Approximate values from a learned model for possibly hypothetical materials (not simulated directly).

- Zr3SbN (No. 63), (010) face: ML-r2SCAN F adsorption energy (r2SCAN) -2.9 eV
- La3AlN (No. 63), (130) face: an ML model of the study of adsorption in HSE06+D4 (starting from r2SCAN's structures) E_ads(H) from HSE06+D4 -1.1 eV